Values estimated by a neural network (not first-principles results):

| crystal | space group | method | remark | result |
|---|---|---|---|---|
| monoclinic ZnCoF4 | No. 15 | ML-r²SCAN+U shifted to the HSE06 gap | - | onset of direct absorption at 1 per μm 5.7 eV |
| orthorhombic MgGaSn2 | No. 65 | ML-DFT (r2SCAN) | - | reflectance (633 nm) 86 % |
| orthorhombic Ca8TiGa20Pd3 | No. 63 | ML-DFT (r2SCAN) | - | rms Fermi velocity 4.7 ×10⁵ m/s |
| Y2ScSb9O18 | Immm | ML-r²SCAN+rVV10 | - | cohesive energy 5.0 eV/atom |
| monoclinic Sr2CoNbO6 | No. 11 | ML-r²SCAN+U | - | distance to the next conduction band of its spin 0.0 eV |
| cubic ordered Hf1.5Zr1.5TaN | No. 225 | ML-DFT (r2SCAN) | - | interband ε2 (1.25 eV) 31 |
| Ba3Cu15Se14 | I-42m | ML-DFT (r2SCAN) | - | colour CIELAB (L*) 57 |
| C11H16N2O5S | P-1 | ML-r²SCAN shifted to the HSE06 gap with spin–orbit coupling | - | predicted onset above band gap 0.04 eV |
| hexagonal La2Nb7Rh12 | No. 174 | ML-DFT (r2SCAN) | - | states at Fermi level 0.7 per eV per atom |
| Ti2Ni4Pt | C2/m | ML-DFT (r2SCAN) | - | bulk over shear modulus 2.6 |
| a-In0.63Mg0.29Zr0.08O1.4 | - | ML-r²SCAN with HSE06's shift | a learned potential made the glass; this method failed a lab check | refractive index at 633 nm 2.03 |
| tetragonal AuAl5F8 | No. 111 | ML-r²SCAN with spin–orbit coupling | - | conduction spin splitting coefficient α 0.084 eV Å |